Machine-learning estimates, not calculations

## R-3m KNdS2(0001) on F-43m BeTe(111)B
estimated r2SCAN+rVV10 results
work of separation per unit area: 0.54 J m-2

## tetragonal NbIr(101)/cubic TiRu(111) stack
estimated r2SCAN+rVV10 results
work of separation per unit area: 4.38 J m-2